Estimated by a model fitted to DFT

Within ML-predicted hybrid DFT (HSE06), Ga on Zr's site next to W on Zr's site in monoclinic ZrO2 in P21/c (remark: shallow levels aren't counted) is found to have a (-1/-2) thermodynamic transition level below the conduction band edge of 0.25 eV.
Within ML-estimated hybrid DFT (HSE06), a defect pair of selenium-site phosphorus and tungsten-site silver in 2H-WSe2 is found to have a pairing energy (energy released on pairing) for (Ag_W-P_Se)^-2 formed from Ag_W^-1 + P_Se^-1 of -0.02 eV.
Ta on In's site next to interstitial F in bixbyite In2O3 in Ia-3 was studied in ML-predicted hybrid DFT (HSE06), where its pairing energy (energy released on pairing) for neutral defects equals 2.61 eV.
Within ML-predicted hybrid DFT (HSE06), a defect pair of a substitutional calcium dopant and a substitutional boron dopant in Ge-I (remark: shallow levels aren't counted) is found to have a (0/-1) thermodynamic transition level above the valence band edge of 0.1 eV.
Within ML-predicted hybrid DFT (HSE06), a defect pair of a phosphorus-on-gallium antisite and gallium-site beryllium in 3C-GaP is found to have a pairing energy (energy released on pairing) for (Be_Ga-P_Ga)^+1 formed from Be_Ga^-1 + P_Ga^+2 of 0.66 eV.
Within ML-predicted hybrid DFT (HSE06), a defect pair of a beryllium interstitial and carbon-site fluorine in 4H-SiC is found to have a pairing energy (energy released on pairing) for (F_C-Be_i)^+2 formed from F_C^+1 + Be_i^+1 of 1.18 eV.
A defect pair of an iron interstitial and a substitutional beryllium dopant in diamond cubic Si was studied in ML-hybrid DFT (HSE06), where its pairing energy (energy released on pairing) for (Be_Si-Fe_i)^-1 formed from Be_Si^-2 + Fe_i^+1 equals 1.2 eV.
A defect pair of gallium-site lutetium and gallium-site lithium in beta-Ga2O3 in C2/m was studied in ML-predicted hybrid DFT (HSE06), where its pairing energy (energy released on pairing) for (Li_Ga-Lu_Ga)^-1 formed from Li_Ga^-1 + Lu_Ga^0 equals 0.3 eV.
A defect pair of a phosphorus-on-indium antisite and phosphorus-site fluorine in zinc-blende InP in F-43m was studied in ML-hybrid DFT (HSE06), where its pairing energy (energy released on pairing) for (F_P-P_In)^+2 formed from F_P^+1 + P_In^+1 equals 1.7 eV.
Within estimated hybrid DFT (HSE06), a defect pair of an iron interstitial and aluminum-site yttrium in wurtzite AlN (remark: shallow levels aren't counted) is found to have a (0/-1) thermodynamic transition level above the valence band edge of 5.59 eV.
Within surrogate hybrid DFT (HSE06), interstitial Cl next to interstitial Cu in BN in F-43m (remark: shallow levels aren't counted) is found to have a (+2/+1) thermodynamic transition level above the valence band edge of 2.7 eV.
Within ML-predicted hybrid DFT (HSE06), a defect pair of a titanium vacancy and strontium-site indium in tetragonal SrTiO3 is found to have a pairing energy (energy released on pairing) for neutral defects of 2.2 eV.